ML-r²SCAN predicts that the (100) face of Na4TaGa6AsO16 in P4_332 has an ionisation energy of 5.56 eV. ML-r²SCAN predicts that NiSb2O4 in Cc has an estimated bandgap energy of 1.90 eV. ML-r2SCAN+U predicts that La2ScFeTeSeO12 in P4_2nm has a B_0 of 151 GPa. ML-r²SCAN predicts that TaNbV4 in F-43m has a shear modulus of 30.5 GPa. ML-r2SCAN+U predicts that NiSc2SnO6 in R3 has a valence-band hole effective mass of 8.7 m₀. ML-r²SCAN gives amorphous Ga0.57Sn0.43O1.71 (remark: a learned potential made the glass) a DC dielectric constant of 13.1. ML-QSGW gives TlInGaI3 in P2_1/m an estimated bandgap energy of 2.56 eV. ML-r²SCAN predicts that Sb3AsAu4Br24 in I4_1md has a valence-band hole effective mass of 4.7 m₀. ML-RPBE gives the (100) face of Sc4TaN5 in C2/m a RPBE-calculated hydrogen adsorption energy ΔE_H* of 0.05 eV. ML-r²SCAN gives the V_{Cs}× defect in CsKGeSeS2 in C2/m (Cs-rich regime) an energy of formation of 4.21 eV. ML-r²SCAN gives CsRa(BF4)3 in Cm a valence-band hole effective mass of 31.3 m₀. ML-r²SCAN gives Mg3Zn5Cu6Ge3Ru in P-3m1 a bare plasma frequency ω_pl of 5.01 eV.